Machine-learning estimates for materials that may not exist (not simulated directly).

We ran ML-r2SCAN on a film of crystalline TaTc on a-ZrO2 (remark: a learned potential made the glass; this method failed a lab check) and found that its gate electrode EWF is 3.88 eV.
When SrCuCr2O8 (R-3, No. 148) is calculated with ML-r2SCAN, the hole effective mass m_h* is 8.1 mₑ.
When RbPbZrVO6 (R3m, No. 160) is calculated with ML-GW (G0W0@r2SCAN), the estimated bandgap energy is 3.78 eV.
We ran ML-r2SCAN on amorphous Si47Mg42Ti11 oxide (remark: a learned potential made the glass) and found that its formation energy E_f is -2.96 eV per atom.
We ran ML-r2SCAN with HSE06 band edges on AlN (000-1) covered by AuZn (remark: this method failed a lab check) and found that its Schottky barrier to the conduction band is 3.34 eV.
We ran ML-HSE06 on CaMg2Se3 (I4/mmm, No. 139) and found that its estimated bandgap energy is 2.93 eV.
We ran ML-r2SCAN on a (21-30) slab of Ta4V5Cr3 (P-6m2, No. 187) and found that its work function φ is 3.97 eV.
We ran ML-HSEsol on Mg31PoTe24Se8 (Cm, No. 8) and found that its estimated bandgap energy is 1.98 eV.
When FeSi6 (P-3m1, No. 164) is calculated with ML-r2SCAN, the ΔH_f is 0.04 eV per atom.
When non-crystalline Co79B12Mo9 is calculated with ML-r2SCAN (remark: a learned potential made the glass), the ΔE_f is 0.12 eV per atom.
When Zn2ScOF5 (P2_1, No. 4) is calculated with ML-DD-r2SCANH with spin-orbit coupling, the estimated bandgap energy is 7.85 eV.
When Cs4Ni3F10 (I4/mmm, No. 139) is calculated with ML-r2SCAN, the hole effective mass m_h* is 19.5 mₑ.
We ran ML-r2SCAN+D3 on amorphous Ge21Si4Se75 (remark: a learned potential made the glass) and found that its formation energy E_f is -0.15 eV per atom.
We ran ML-r2SCAN+rVV10 on Li3GeS2 (P2/m, No. 10) and found that its compression modulus is 42.4 GPa.
We ran ML-HSE06 + SOC on the interface of AlAs with In0.125Ga0.875As0.6875Sb0.3125 on a (001) In0.5Ga0.5As substrate (remark: this method failed a lab check) and found that its VBO (first layer relative to the second layer) is -0.76 eV.
When CaMg2ZnTe4 (Imma, No. 74) is calculated with ML-r2SCAN (remark: without LO-TO splitting), the highest-frequency Γ mode without LO–TO splitting is 238 cm^-1.
When In5As3Se3 (Cm, No. 8) (temperature: 300) is calculated with ML-r2SCAN, the direction-averaged phonon thermal conductivity of the isotopically pure crystal at 300 K from the Boltzmann transport equation with r2SCAN is 4.9 W/m·K.
We ran ML-r2SCAN+rVV10 on the (112) surface of LaIrPdPb2 (I4/mcm) and found that its work function φ is 3.81 eV.
We ran ML-r2SCAN with HSE06 band edges on a carbon atom occupying a nitrogen lattice site in Mg3MoN4 (Pmn2_1, No. 31) (remark: further charges may be stable) and found that its (0/−) charge transition level above the VBM is 1.71 eV.
When Pb4HfTi3O12 (P1, No. 1) is calculated with ML-r2SCAN (remark: without LO-TO splitting), the highest-frequency Γ mode without LO–TO splitting is 800 cm^-1.
We ran ML-r2SCAN on Er2CdGe2 (P4/mbm, No. 127) and found that its plasma frequency ω_p is 3.06 eV.
When cubic ZnS (110)/cubic YNiBi (110) is calculated with ML-r2SCAN+rVV10 (remark: this method failed a lab check), the work of separation is 0.97 J/m2.
When tetragonal LaOF (100)/hexagonal PbI2 (0001) [4H polytype], coincidence cell 2 is calculated with ML-r2SCAN+rVV10 (remark: this method failed a lab check), the work of separation is 0.25 J/m2.
When orthorhombic PtSi (011)/tetragonal ZrO2 (001), coincidence cell 3 is calculated with ML-r2SCAN+rVV10 (remark: this method failed a lab check), the work of separation is 1.22 J/m2.